Learned estimates of DFT results for materials that may not exist (not first-principles results):

formula, space group, functional, result
HoThCo4, F-43m, ML-r²SCAN, plasma energy ħω_p 2.82 eV
Y₁₀GaTe₂PtS₆, C2/m, ML-r2SCAN+rVV10, plasma energy ħω_p 2.46 eV
La3In2Sn, P-3m1, ML-r²SCAN, plasma energy ħω_p 3.03 eV
Hf₄Sc₁₂N₇O₇, P3m1, ML-r²SCAN, plasma energy ħω_p 3.18 eV
YRhAs, Pnma, ML-r²SCAN, plasma energy ħω_p 3.08 eV
LaPd₄GaAl₂, R-3m, ML-r²SCAN, plasma energy ħω_p 5.12 eV
Ba8P5Se, P4/mmm, ML-r2SCAN+rVV10, plasma energy ħω_p 1.27 eV
Y₂Ni₃CuGe₄, P-4m2, ML-r²SCAN, plasma energy ħω_p 5.04 eV
Ca₃LaY₄Al₁₅Si, P4/mmm, ML-r²SCAN, plasma energy ħω_p 3.52 eV
Ca₃Y₉In₁₂Fe₈B₈, P6₃/mmc, ML-r²SCAN, plasma energy ħω_p 1.55 eV
Ca₃Al₁₂Ru₂Pt₆Au₂₄, R3m, ML-r²SCAN, plasma energy ħω_p 3.45 eV
La₂In₆CuIr₄Ru, I-4m2, ML-r²SCAN, plasma energy ħω_p 3.20 eV
HfAgCu11, C2/m, ML-r²SCAN, plasma energy ħω_p 4.80 eV
HfPt2Zn2, Fddd, "ML-r2SCAN, from the Fermi surface", average plasma frequency 2.39 eV
SnTe7Ir7PdPt7, R-3m, ML-r²SCAN, plasma energy ħω_p 3.13 eV
RhAuAl₂, P4/mmm, ML-r²SCAN, plasma energy ħω_p 6.79 eV
Sr₆Ir₂Ga, C2/m, ML-r²SCAN, plasma energy ħω_p 2.18 eV
Ti₂Au₈Al, Immm, ML-r²SCAN, plasma energy ħω_p 3.27 eV
Ca₂Sc₁₇, R-3m, ML-r²SCAN, plasma energy ħω_p 1.39 eV
Ce₄Ti₇Ge₆, Im-3m, ML-r²SCAN, plasma energy ħω_p 1.51 eV
Cr₅B₂Ir, I4/mcm, ML-r²SCAN, plasma energy ħω_p 2.07 eV
Sr₂Rh₄BiSb₃, P-4m2, ML-r²SCAN, plasma energy ħω_p 3.67 eV
VCr, Pm-3m, ML-r²SCAN, plasma energy ħω_p 6.47 eV
Cr₈ZnSe₂, Cm, ML-r²SCAN, plasma energy ħω_p 1.52 eV
V2ReSi3Tc6, P3m1, ML-r²SCAN, plasma energy ħω_p 3.69 eV
Ti3PtNSe, P21/m, ML-r2SCAN+rVV10, plasma energy ħω_p 2.46 eV
Al₇NiPd₇Pt₆, Amm2, ML-r²SCAN, plasma energy ħω_p 3.86 eV
Cr₂Ag₄Au₁₇, C2/c, ML-r²SCAN, plasma energy ħω_p 4.96 eV
TiNb₂Se₄S₂, P3m1, ML-r²SCAN, plasma energy ħω_p 1.43 eV
Ca₃Mn₂Ga₇, Cmmm, ML-r²SCAN, plasma energy ħω_p 3.09 eV
WFe11C4, P1, ML-r²SCAN, plasma energy ħω_p 2.05 eV
YFe2B2, P-1, "ML-r2SCAN, from the Fermi surface", average plasma frequency 1.75 eV